Machine-learning estimates for known or invented materials:

According to ML-r2SCAN+rVV10, SiAs2S5 (P212121) has a B0 of 14.4 GPa.
At the ML-DFT-r2SCAN level, Fe6CoGa (P4/mmm) shows a B0 of 175 GPa.